Values estimated by a neural network for materials that may not exist (not first-principles results)

* As0.06Te0.94 glass: ML-r²SCAN with HSE06's shift (remark: a learned potential made the glass; this method failed a lab check) predicted optical gap E_opt from Tauc extrapolation 0.5 eV
* Mg0.12As0.09Te0.13Se0.66 glass: ML-r²SCAN with HSE06's shift (remark: a learned potential made the glass; this method failed a lab check) predicted optical gap E_opt from Tauc extrapolation 1.3 eV